The numbers that follow are not calculations or measurements: all are machine-learned estimates of what the specified method would give. Some random noise has been added.

What does ML-predicted HSE06 give for the defect binding energy (pair and separate parts all uncharged, positive means bound) of S occupying one Ge site and substitutional Ga side by side in Ge (Fd-3m)? 1.7 eV.
Our ML-predicted r2SCAN estimate of the interfacial segregation energy (energy at the preferred interface site, taking the semiconductor interior as zero) for Sc at an interstitial site at the interface between Ni3Ge and Si(110) (remark: an idealized interface) is -2.3 eV.
Our ML-predicted r2SCAN+rVV10 estimate of the film-substrate work of separation (including relaxation, with the impurity remaining on the surface where it is more stable) for the Pb(001)-on-TiO2-ended cubic perovskite-type SrTiO3(001) interface carrying S at 7.4 atoms per nm² (remark: this method failed a lab check: a work of adhesion's change between two substrates) is 0.37 J/m2.
For the interstitial detachment energy (cost of moving the added interstitial far from the cluster, all species neutral) for a complex of one vacancy and one Zn on adjoining lattice sites in Si (Fd-3m) after capturing one B atom in an interstitial position, the ML-predicted HSE06 value is 5.9 eV.
For the relaxed interfacial work of separation for the Pt(111)/andalusite-type Al2SiO5(001) stack with a sheet density of 4.9e14 S atoms per cm² between the layers (remark: not checked against measurements), the ML-predicted r2SCAN value is 0.41 J/m2.
Result for HfRh (relaxed from COD 1522742) on Si(111) with the Sc_i defect at the interface (remark: an idealized interface), ML-predicted r2SCAN level, interface segregation energy: about -2.82 eV.
In ML-predicted HSE06, the pairing energy (isolated neutral defects minus neutral pair, positive if bound) associated with a single As atom replacing Si with the Pd-on-Ge substitution as its nearest neighbour in SiGe is about 1.9 eV.
System: the Li_Si substitutional defect paired with the N_Si substitutional defect at nearest-neighbour distance in SiGe; functional: ML-predicted HSE06; neutral complex binding energy: about 1.5 eV.
According to ML-predicted HSE06, the pair binding strength (energy by which the neutral pair lies below its separate neutral constituents) for an extra Pd atom between lattice sites as a nearest neighbour of the Pt_i defect in HfZrO4 (Pc) equals 1.4 eV.
Using ML-predicted HSE06, we find that the association energy (energy released on pairing, with all species neutral) for Ge with Ba substituting for Ge sitting right next to substitutional W is 2.05 eV.
Using ML-predicted r2SCAN, we find that the segregation energy (energy change on moving the dopant from inside the semiconductor to its most stable interface site) for substitutional Si at the Ge(110) face beneath a layer of V3Ge (remark: an idealized interface) is -0.4 eV.
ML-predicted HSE06 predicts the neutral-pair binding energy (positive when the pair is more stable than its separate neutral parts) for SiGe containing a single vanadium interstitial and an interstitial O atom as nearest neighbours to be 0.6 eV.
Turning to the Tl(0001)/B-ended TaB2(0001) (aluminium diboride structure) interface after the addition of a sheet density of 5.4e14 O atoms per cm² (remark: this method has passed no lab check, and failed one on pairs that react), the ML-predicted r2SCAN+rVV10 relaxed separation work (lower of the values for leaving the impurity on the film or on the substrate) amounts to 1.4 J/m².
The ML-predicted r2SCAN segregation energy (dopant energy at the best interface site minus that inside the semiconductor) for the N interstitial at the junction of Y2Au (relaxed from COD 2018284) and Si(001) (remark: an idealized interface) is -2.5 eV.
The ML-predicted r2SCAN+rVV10 value of the work of separation (relaxed separated slabs minus the joined interface, per unit area, with the impurity on its preferred side) for Hf-ended aluminium diboride-type HfB2(0001) covered first with F at a coverage of 1.33 ML and then with Ca(001) (remark: this method has passed no lab check, and failed one on pairs that react) is about 1.3 J/m2.
Going by ML-predicted r2SCAN, the dopant segregation energy (best interface site relative to the semiconductor interior, negative if the interface is preferred) for the Ni_i defect at the buried interface of Ni4B3-covered Si(001) (remark: an idealized interface) should be about -1.2 eV.
